Machine-learning estimates for possibly hypothetical materials (not simulated directly):

ML-r²SCAN+rVV10 run on Ca4In2GaAsSe10 [Cmcm], at 300 K finished: 50% thermal conductivity accumulation frequency = 32.1 cm^-1
ML-r2SCAN run on Y2ZrO5 [Pnma], at 300 K finished: 50% thermal conductivity accumulation frequency = 71.1 cm^-1
ML-r²SCAN+U run on Ni2ZrPoO6 [R3], at 300 K finished: 50% thermal conductivity accumulation frequency = 49.5 cm^-1
ML-r2SCAN run on hexagonal lanthanum scandate [P6_3cm], at a temperature of 300 K finished: 50% thermal conductivity accumulation frequency = 55.0 cm^-1
ML-r²SCAN+U run on Cd5FeSi6O18 [P-1], at 300 K finished: 50% thermal conductivity accumulation frequency = 48.3 cm^-1
ML-r2SCAN run on orthorhombic O4SbSc [Pnma], at a temperature of 300 K finished: 50% thermal conductivity accumulation frequency = 79.3 cm^-1
ML-r2SCAN run on monoclinic FN8NaSr4Ti4 [P2_1], at a temperature of 300 K finished: 50% thermal conductivity accumulation frequency = 56.5 cm^-1
ML-r2SCAN run on monoclinic BaO10Si3Y2 [P2_1/m], at a temperature of 300 K finished: 50% thermal conductivity accumulation frequency = 52.9 cm^-1
ML-r2SCAN run on cubic Cr4CuInS8 [F-43m], at a temperature of 300 K finished: 50% thermal conductivity accumulation frequency = 48.7 cm^-1
ML-r²SCAN+rVV10 run on monoclinic AcK3Se6Y2 [C2/m], at a temperature of 300 K finished: 50% thermal conductivity accumulation frequency = 46.3 cm^-1
ML-r²SCAN+rVV10 run on TlVPS5 [C2/m], at 300 K finished: 50% thermal conductivity accumulation frequency = 44.8 cm^-1
ML-r2SCAN run on C15H9BrCl2O [P-1], at 300 K finished: 50% thermal conductivity accumulation frequency = 41.1 cm^-1
ML-r²SCAN+rVV10 run on tetragonal CoIn2Se4 [I-42m], at a temperature of 300 K finished: 50% thermal conductivity accumulation frequency = 36.0 cm^-1
ML-r²SCAN+U run on triclinic zinc fluorosilicate [P-1], at a temperature of 300 K finished: 50% thermal conductivity accumulation frequency = 64.2 cm^-1
ML-r2SCAN run on grossite CA2, at a temperature of 300 K finished: 50% thermal conductivity accumulation frequency = 80.1 cm^-1
ML-r²SCAN+rVV10 run on monoclinic Ca2Se4Si [P2_1/m], at a temperature of 300 K finished: 50% thermal conductivity accumulation frequency = 40.6 cm^-1
ML-r2SCAN run on SnGeSi2 [I-42d], at 300 K finished: 50% thermal conductivity accumulation frequency = 50.4 cm^-1
ML-r²SCAN+U run on tetragonal Ca2F12IrPt [I4mm], at a temperature of 300 K finished: 50% thermal conductivity accumulation frequency = 39.5 cm^-1
ML-r2SCAN run on monoclinic O10Ti3Zn2Zr [P2_1/c], at a temperature of 300 K finished: 50% thermal conductivity accumulation frequency = 61.1 cm^-1
ML-r2SCAN run on SrZnOSe [P212121], at 300 K finished: 50% thermal conductivity accumulation frequency = 45.6 cm^-1
ML-r²SCAN+U run on triclinic B6CoKNa2Ni4O20 [P-1], at a temperature of 300 K finished: 50% thermal conductivity accumulation frequency = 79.8 cm^-1
ML-r2SCAN run on triclinic Bi3N2O12W3 [P1], at a temperature of 300 K finished: 50% thermal conductivity accumulation frequency = 37.6 cm^-1
ML-r²SCAN+U run on tetragonal Ba3F18Ni5Pb [I-4], at a temperature of 300 K finished: 50% thermal conductivity accumulation frequency = 35.3 cm^-1
ML-r2SCAN run on orthorhombic O3Pd2Sr [Cmmm], at a temperature of 300 K finished: 50% thermal conductivity accumulation frequency = 71.3 cm^-1